K2MgBeP2 (space group Ibam) | ML-DFT (r2SCAN) | predicted band-gap energy 2.08 eV
WPt on an amorphous HfO2 substrate | ML-DFT (r2SCAN) (remark: a learned potential made the glass; this method failed a lab check) | EWF 4.40 eV
hexagonal Ti3V2P3 (space group P63/mcm) | ML-DFT (r2SCAN) | compression modulus 177 GPa
tetragonal Ir3Si(001)/hexagonal YSi2(10-10) stack | ML-r2SCAN+rVV10 (remark: this method failed a lab check) | work of separation per unit area 5.26 J/m2
CuAu(101) on YVO4(110) (zircon structure) | ML-r2SCAN+rVV10 (remark: this method failed a lab check) | interface separation energy 0.61 J/m2
SrRh2B2 (space group Fddd), (100) surface | ML-RPBE | ΔE_ads(HCOO) at the RPBE level -2.66 eV
β-(Al0.75In0.25)2O3/β-(Al0.375Ga0.625)2O3 on a (001) β-In0.25Ga1.75O3 substrate | an ML model of a dielectric-dependent hybrid + spin-orbit coupling (remark: this method failed a lab check) | band offset VBM(first layer) − VBM(second layer) -0.26 eV
tetragonal Cs3TlCu4Mo3O13(110) surface (space group P4/nmm), from the bulk band edges | ML-hybrid DFT (HSE06) | ionization potential (IP) 5.22 eV
WSSe monolayer (Se side down) in contact with Ir(110) | ML-r2SCAN+rVV10 with HSE06 band edges (remark: this method failed a lab check) | E_c − E_F at the interface 1.05 eV
orthorhombic AlGaO2 (space group Ima2) | an ML model of an optimally tuned hybrid with spin-orbit coupling | predicted band-gap energy 2.34 eV
In0.6875Al0.25Ga0.0625P/MgS0.5625Se0.3125Te0.125 on a (001) Si0.0625Ge0.9375 substrate | ML-HSE06 + spin-orbit coupling (remark: this method failed a lab check) | band offset CBM(second layer) − CBM(first layer) 0.28 eV
Rb5CoTe4 (space group Cmc21) | ML-hybrid DFT (HSE06) | predicted band-gap energy 1.40 eV
monoclinic Ti3SnO8 (space group P2), interstitial indium atom | an ML model of the study of a defect (r2SCAN, against HSE06's band edges) (remark: further charges may be stable) | E_form (mid-gap Fermi level, growth conditions favoring the defect) -0.13 eV
cubic Fe4N(110)/orthorhombic CaNb2O4(010) | ML-r2SCAN+rVV10 with HSE06 band edges (remark: this method failed a lab check) | E_c − E_F at the interface 1.84 eV
orthorhombic Ra2Nb2MoO10 (space group Pbca), radium diffusion via vacancies, ion charge: 2, path: the easiest | ML-r2SCAN on a learned potential's paths | E_m 1.56 eV
Tl3Ba on an amorphous HfO2 substrate, with 2 O/nm² at the interface | ML-DFT (r2SCAN) (remark: a learned potential made the glass; this method failed a lab check) | EWF 3.87 eV
tetragonal MoO2(100)/trigonal Ag2BaS2(0001) stack | ML-r2SCAN+rVV10 (remark: this method failed a lab check) | work of separation per unit area 0.42 J/m2
cubic LiTl(100)/trigonal La2O3(0001) stack | ML-r2SCAN+rVV10 (remark: this method failed a lab check) | work of separation per unit area 0.81 J/m2
orthorhombic FeCo(011) surface (space group Pmma) | ML-DFT (r2SCAN) | E_vac − E_F 4.36 eV
tetragonal KLa2GaSe5 (space group I4/m) | ML-DFT (r2SCAN) | modulus of rigidity (G) 21.4 GPa
orthorhombic CdZnSb2 (space group P212121), cadmium vacancy, in the growth that favours it most | ML-r2SCAN with HSE06 band edges (remark: further charges may be stable) | midgap formation energy 0.51 eV
CoGa3/AlSb(001) | ML-DFT (r2SCAN) | interface energy per unit area 0.79 J/m2
amorphous 63.6SiO2–33.8ZrO2–2.6B2O3 (mol%) | ML-r2SCAN with HSE06's shift (remark: a learned potential made the glass; this method failed a lab check) | predicted Tauc-plot optical bandgap 5.81 eV
trigonal CaAg2Al2 (space group P-31m) | ML-DFT (r2SCAN) | modulus of rigidity (G) 24.9 GPa